Estimated by a model fitted to DFT

When a nearest-neighbor pair of interstitial Cu and Si at an O site in HfO2 (Pca21) is calculated with ML-predicted HSE06, the binding energy of the complex formed via Si_O(+2) + Cu_i(+1) → Si_O–Cu_i(+3) is 0.62 eV.